Task: estimate the ML-r2SCAN+rVV10 with HSE06 band edges result for Sb(Te) in Ge2OTe [Pm] (defect formation energy minimized over growth conditions) (remark: further charges may be stable).
Answer: energy of defect formation with the Fermi level at the gap centre 0.32 eV

Task: estimate the ML-r²SCAN result for a Sc2Te3(0001) slab [R-3c].
Answer: IP 5.91 eV

Task: estimate the ML-r²SCAN result for a-Nb0.37Zr0.31Ta0.2Ge0.12Ox (remark: a learned potential made the glass).
Answer: static k value 19.1

Task: estimate the ML-r²SCAN result for a-GaTaOx (Ga:Ta = 92:8) (remark: a learned potential made the glass).
Answer: predicted band gap E_g including band-tail states 3.30 eV